Estimates from a network trained on simulations for known or invented materials

A C-for-Sb substitution (CSb) in Cs2AgSb (space group Cmcm) was studied in ML-r²SCAN+rVV10 with HSE06 band edges (remark: further charges may be stable), where its E(0/-1) - E_VBM equals 1.39 eV. Mg on Ga's site in Ga3FeN4 (space group P-43m) was studied in ML-HSE (remark: further charges may be stable), where its E(0/-1) - E_VBM equals 0.20 eV. A Si self-interstitial (Si_i) in La2Si2O7 (space group C2/m) was studied in ML-r²SCAN with HSE06 band edges (remark: further charges may be stable), where its E(0/-1) - E_VBM equals 4.76 eV. A N-for-S substitution (NS) in NaSm3SiS7 (space group P6_3) was studied in ML-DD-RSH-CAM (remark: further charges may be stable; 4f levels left out), where its E(0/-1) - E_VBM equals 1.00 eV. Within ML-r²SCAN with HSE06 band edges, S vacancy in Au2S3 (space group C2) (remark: further charges may be stable) is found to have an E(0/-1) - E_VBM of 1.22 eV. Within ML-r²SCAN with HSE06 band edges, a H interstitial defect (H_i) in Ba5Pt2O9 (space group P321) (remark: further charges may be stable) is found to have an E(0/-1) - E_VBM of 2.11 eV. Within ML-r²SCAN with HSE06 band edges, a Ga monovacancy (VGa) in ordered In0.4Ga0.6N (space group C2) (remark: further charges may be stable) is found to have an E(0/-1) - E_VBM of 1.40 eV. Cu vacancy in Cu2TiTe2Se (space group P21/c) was studied in ML-r²SCAN with HSE06 band edges (remark: further charges may be stable), where its E(0/-1) - E_VBM equals 0.01 eV.